Within ML-r2SCAN+rVV10, ZnS$_2$O$_6$·6H$_2$O (P-1) is found to have an electron effective mass of 0.56 electron masses.
Pd6 Pt3 Sn1 (P2$_1$/m) was studied in ML-DFT-r2SCAN, where its formation energy equals -0.19 eV per atom.
Bi2 Cu3 In1(310) (Cmcm) was studied in ML-DFT-r2SCAN, where its work function equals 4.23 eV.
Within ML-r2SCAN+rVV10, La1 S2 (P4/nmm) is found to have a shear modulus of 43.5 GPa.
a film of Cu(001) on scheelite-type HfGeO$_4$(001) was studied in ML-r2SCAN+rVV10 with HSE06 band edges, where its electron barrier equals 1.74 eV.
Within ML-DFT-r2SCAN, Ba3 In4 Te9(02-21) (R32) (from the bulk band edges) is found to have an ionization energy of 5.23 eV.
C1 Rh3 Sn1 (Cmcm) was studied in ML-DFT-r2SCAN, where its phonon-limited resistivity at 300 K equals 42.3 μΩ cm.
amorphous Si49Al27P24 oxide was studied in ML-r2SCAN+rVV10 (remark: a learned potential made the glass), where its density equals 2.35 g/cm³.